formula; symmetry; theory; remark; result
amorphous Hf41Ge35Zr15Si9 oxide; -; ML-DFT-r2SCAN; a learned potential made the glass; dielectric constant κ (static) 12.9
Ga2 Ir2 Mg1 Y1; P3̄m1; ML-DFT-r2SCAN; -; G-modulus 54 GPa
single-layer BiOI contacted by TaC(100); -; ML-r²SCAN+rVV10; -; unrelaxed work of separation W_sep 0.48 J/m2
amorphous Ti36In13Te46Se5; -; ML-r²SCAN+rVV10; a learned potential made the glass; E_form -0.46 eV per atom